{"formula": "Sr2ZnMoO6(1 1 -2) slab", "sg": "#14", "xc": "ML-r²SCAN+rVV10", "surface energy [J/m²]": 1.20}